Estimated by a model fitted to DFT

[ML-predicted r2SCAN+rVV10] cubic Pd(111) grown on cubic CaF2(110) (remark: this method failed a lab check: work of separation): work of interfacial separation = 0.58 J/m2
[ML-predicted r2SCAN+rVV10] tetragonal MnIr(112) grown on orthorhombic AgCuS(010) (remark: this method failed a lab check: work of separation): work of interfacial separation = 2.46 J/m2